Surrogate-model predictions

* tetragonal CoPt(001)/rhombohedral strontium nitride iodide (10-14) interface: ML-estimated r²SCAN+rVV10 (remark: this method failed a lab check: work of separation) work of separation per unit area 1.19 J/m2
* monoclinic CuAl(11-2)/antifluorite magnesium silicide (110) interface: ML-estimated r²SCAN+rVV10 (remark: this method failed a lab check: work of separation) work of separation per unit area 2.03 J/m2
* P6/mmm Li3N(10-10) on Fm-3m Mg2Ge(110): ML-estimated r²SCAN+rVV10 work of separation per unit area 0.89 J/m2
* rhombohedral rhodium trifluoride (01-12)/cubic hafnium oxide (110) interface: ML-estimated r²SCAN+rVV10 work of separation per unit area 1.18 J/m2
* tetragonal Ti5Si4(101)/silica(001) (I-42d) interface: ML-estimated r²SCAN+rVV10 (remark: this method failed a lab check: work of separation) work of separation per unit area 2.4 J/m2
* R-3c GaF3(0001) on P-3m1 CaMg2N2(0001): ML-estimated r²SCAN+rVV10 work of separation per unit area 0.91 J/m2
* P-6m2 WC(10-11) on P63mc CdS(10-10): ML-estimated r²SCAN+rVV10 (remark: this method failed a lab check: work of separation) work of separation per unit area 1.69 J/m2
* hexagonal hafnium diboride (0001)/hexagonal BaAg5(0001) interface: ML-estimated r²SCAN+rVV10 work of separation per unit area 3.08 J/m2
* hexagonal ruthenium(10-11)/cementite-type Cr3C(001) interface: ML-estimated r²SCAN+rVV10 work of separation per unit area 6.14 J/m2
* L12 ScRh3(100)/cubic germanium(100) interface: ML-estimated r²SCAN+rVV10 (remark: this method failed a lab check: work of separation) work of separation per unit area 4.43 J/m2
* I41/amd Mo2N(100) on P4/nmm LaOCl(001): ML-estimated r²SCAN+rVV10 (remark: this method failed a lab check: work of separation) work of separation per unit area 0.7 J/m2
* tetragonal hafnium dihydride (112)/rhombohedral KLaTe2(10-14) interface: ML-estimated r²SCAN+rVV10 (remark: this method failed a lab check: work of separation) work of separation per unit area 1.21 J/m2
* cadmium(0001) deposited on Si-terminated FeSi-type cobalt monosilicide (111): ML-estimated r²SCAN+rVV10 (remark: this method has passed no lab check, and failed one on pairs that react) interface separation energy 1.85 J/m2
* bcc tungsten(100)/monoclinic bismuth diselenide (100) interface: ML-estimated r²SCAN+rVV10 (remark: this method failed a lab check: work of separation) work of separation per unit area 3.39 J/m2
* cubic silver phosphate (100)/cubic copper(I) iodide (100) interface: ML-estimated r²SCAN+rVV10 work of separation per unit area 0.69 J/m2
* fcc gold(111)/AlB2-type ytterbium disilicide (10-11) interface: ML-estimated r²SCAN+rVV10 work of separation per unit area 2.08 J/m2
* Fm-3m TbAs(100) on Fm-3m MgO(100): ML-estimated r²SCAN+rVV10 (remark: this method failed a lab check: work of separation) work of separation per unit area 0.62 J/m2
* cubic YZn(100)/tetragonal AgYTe2(001) interface: ML-estimated r²SCAN+rVV10 (remark: this method failed a lab check: work of separation) work of separation per unit area 1.33 J/m2
* rock-salt holmium monosulfide (100)/rhombohedral arsenic(0001) interface: ML-estimated r²SCAN+rVV10 work of separation per unit area 0.91 J/m2
* α-Ga(100)/tetragonal NbPd3(101) interface: ML-estimated r²SCAN+rVV10 work of separation per unit area 3.52 J/m2
* orthorhombic YGe(001)/tetragonal bismuth oxyselenide (112) interface: ML-estimated r²SCAN+rVV10 (remark: this method failed a lab check: work of separation) work of separation per unit area 1.95 J/m2
* cubic lead titanate (100)/rock-salt sodium iodide (100) interface: ML-estimated r²SCAN+rVV10 work of separation per unit area 0.47 J/m2
* orthorhombic Fe3Al2Si4(010)/orthorhombic Na2PtO2(001) interface: ML-estimated r²SCAN+rVV10 (remark: this method failed a lab check: work of separation) work of separation per unit area 1.27 J/m2
* Fd-3m ScNi2(100) on P63/mmc VP(10-10): ML-estimated r²SCAN+rVV10 work of separation per unit area 3.35 J/m2
* tetragonal copper dialuminide (110)/tetragonal praseodymium oxybromide (001) interface: ML-estimated r²SCAN+rVV10 (remark: this method failed a lab check: work of separation) work of separation per unit area 0.29 J/m2
* orthorhombic lanthanum scandate (001)/cubic zinc gallate (110) interface: ML-estimated r²SCAN+rVV10 work of separation per unit area 2.66 J/m2
* P63/mcm Hf5Si3(10-11) on Pnnm Pd2B(110): ML-estimated r²SCAN+rVV10 work of separation per unit area 3.66 J/m2
* cubic yttrium antimonide (100)/orthorhombic lead bromide (100) interface: ML-estimated r²SCAN+rVV10 (remark: this method failed a lab check: work of separation) work of separation per unit area 0.71 J/m2
* body-centered tetragonal indium(101)/hexagonal CaIn2P2(0001) interface: ML-estimated r²SCAN+rVV10 (remark: this method failed a lab check: work of separation) work of separation per unit area 1.43 J/m2
* hexagonal Mn5Ge3(10-10)/cubic SrTl(110) interface: ML-estimated r²SCAN+rVV10 work of separation per unit area 1.66 J/m2
* hexagonal tungsten diboride (0001)/orthorhombic Nb2B3(010) interface: ML-estimated r²SCAN+rVV10 work of separation per unit area 4.85 J/m2
* P6/mmm MgB2(10-10) on R-3 Mo3Te4(10-11): ML-estimated r²SCAN+rVV10 work of separation per unit area 1.13 J/m2